Source of all values: a machine-learned model estimating the named method's output, not calculations or measurements. Some random noise has been added.

Note on the tungsten–lithium complex (W_i–Li_Si) in zinc blende SiGe (F-43m, an ordered alloy): complex binding energy (neutral defects, positive if bound) with estimated DFT-HSE06 is 2.2 eV.
For the Ni interstitial bound to a dopant-vacancy complex of composition Zn4V in diamond cubic silicon (Fd-3m, No. 227), we find the estimated DFT-HSE06 incremental binding energy (separate cluster and interstitial minus the combined complex, all neutral) to be 1.65 eV.
For the H interstitial held at a vacant site bordered by two Si in substitutional positions in Ge (remark: all defects neutral), the interstitial trapping energy at the estimated DFT-HSE06 level of theory is 2.3 eV.
Estimated DFT-HSE06 | vanadium on Si's site next to interstitial Zr in diamond cubic Si (Fd-3m) | binding energy (neutral pair from neutral constituents, > 0 is attractive) | 1.6 eV
The table lists the estimated DFT-HSE06 binding energy for neutral pair from neutral constituents (energy cost of separating the pair) for the hafnium–tungsten complex (Hf_Si–W_Si) in zinc blende SiGe (F4̄3m, alloy in an ordered configuration) as 0.6 eV.
For the C_i defect bound to a vacancy decorated with three B on adjacent substitutional sites in diamond cubic silicon (Fd-3m) (remark: all defects neutral), estimated DFT-HSE06 gives the interstitial trapping energy as about 3.53 eV.
The value we adopt for the estimated DFT-HSE06 binding energy (positive if they attract) (between neutral defects) of P on Si's site next to interstitial Hf in diamond cubic Si (Fd-3m) is 0.4 eV.
We report the estimated DFT-HSE06 binding energy E_b for neutral pair from neutral constituents (energy cost of separating the pair) for Ti_i–Ni_i in Ge (germanium) as 0.83 eV.
Using estimated DFT-HSE06, we find that the binding energy (positive if they attract) (between neutral defects) for interstitial Ag next to interstitial Li in diamond-cubic Ge (Fd-3m) is about 0.7 eV.
As for a pair made of an As-for-Ge substitution and a Hf-for-Ge substitution in zinc-blende SiGe (F-43m, no. 216, ordered alloy structure), the association energy for neutral pair from neutral constituents (energy released on pairing) with estimated DFT-HSE06 comes out at about 0.8 eV.
